# Learned estimates of DFT results (not first-principles results)

La3Ti2CuNi2 (space group P42/mnm) was studied in ML-r²SCAN, where its α_V/3 at 300 K equals 10.6 10⁻⁶/K.
Within ML-r²SCAN, tetragonal Eu2CoRu3Ge4 (space group P-4m2, tetragonal) is found to have a plasma frequency of 2.86 eV.
Within ML-r²SCAN, the (1 1 0) surface of cubic YSi23 (space group Pm-3n, cubic) is found to have a surface energy σ of 1.15 J m⁻².
a Pb3Os gate on ZrO2 was studied in ML-r²SCAN (remark: a learned potential made the glass; this method failed a lab check), where its metal gate effective work function equals 4.17 eV.
Sr7ZnIr16O48 (space group Cm) was studied in ML-r²SCAN, where its predicted bandgap energy equals 0.07 eV.
Within ML-r2SCAN+U, tetragonal Mn4SiO10 (space group P42/m, tetragonal) is found to have a shear modulus of elasticity of 140 GPa.
Within ML-r2SCAN+rVV10, glassy Ge–Ta–O (15.4 at.% Ge, 15.4 at.% Ta and 69.2 at.% O) (remark: a learned potential made the glass) is found to have a formation energy of -2.41 eV/atom.
Ia-3 Sc2O3(110) on a Fm-3m BaSe(100) substrate was studied in ML-r2SCAN+rVV10 (remark: this method failed a lab check), where its W_sep equals 0.69 J m⁻².
a TaS2 contact to CdS(0001) was studied in ML-r2SCAN with HSE06 band edges (remark: this method failed a lab check), where its electron barrier height equals 0.46 eV.
Within ML-r2SCAN+rVV10, the CrAsS4 bilayer (remark: this method failed a lab check) is found to have a work of separation W_sep of 0.263 J m⁻².
Within ML-r2SCAN+rVV10 with HSE06 band edges, Fm-3m RbF(100) on a P63mc GaN(11-20) substrate is found to have a VBO (RbF relative to GaN) of -4.26 eV.
Within ML-r2SCAN+U, Sr2Fe3(HPO4)2(PO4)2 (space group P21/c) is found to have a conduction-band effective mass of 34 m₀.
The (1 1 2) surface of tetragonal W3P4 (space group I4/mmm, tetragonal) was studied in ML-r2SCAN+rVV10, where its E_vac − E_F equals 4.78 eV.
Pt(001) on LaGaO3(120) (orthorhombic perovskite type) was studied in ML-r2SCAN+rVV10 with HSE06 band edges, where its electron barrier height equals 3.07 eV.
monoclinic Sr2SnF8 (space group C2/m, monoclinic) was studied in ML-r²SCAN, where its m_h equals 8.6 m₀.
Fdd2 Ba3P4(010) on a P63/mmc WSe2(0001) substrate, coincidence cell 2 was studied in ML-r2SCAN+rVV10 (remark: this method failed a lab check), where its W_sep equals 0.36 J m⁻².
A cadmium monovacancy in orthorhombic ordered Zn0.5Cd0.5S (space group Pmn21, orthorhombic) (in the growth that favours it most) was studied in ML-r2SCAN+rVV10 with HSE06 band edges (remark: further charges may be stable), where its defect formation energy at mid-gap equals 1.61 eV.
Within ML-r2SCAN+U+rVV10, the (10-14) surface of rhombohedral AuMnBr3 (space group R-3, rhombohedral) is found to have an ionization potential of 6.32 eV.
Pm-3m PbTiO3(100) on C2/c Li3TaO4(001) was studied in ML-r2SCAN+rVV10 with HSE06 band edges, where its VBO (PbTiO3 relative to Li3TaO4) equals 1.28 eV.
Within ML-r2SCAN+U, Ni2Ga2O5 (space group Pmma) (at 300 K) is found to have an isotopically pure lattice thermal conductivity of 23.9 W/m·K.
the interface of LaGaO3 with AgNbO3 (substrate: Sr0.5Ca0.5HfO3(001)) was studied in an ML model of a dielectric-dependent hybrid + spin-orbit coupling (remark: this method failed a lab check), where its VBO (LaGaO3 relative to AgNbO3) equals -0.83 eV.
Within ML-r2SCAN+rVV10, the (1 0 -1) surface of monoclinic AuRhTe4 (space group P2/m, monoclinic) is found to have a surface energy σ of 0.55 J m⁻².
BiNiF6 (space group Fm-3m) was studied in ML-HSE, where its predicted bandgap energy equals 0.00 eV.
Within ML-r2SCAN+rVV10, hexagonal Ca5Sb3 (space group P63/mcm, hexagonal) (remark: without LO-TO splitting) is found to have a highest Γ-point phonon frequency of 247 cm⁻¹.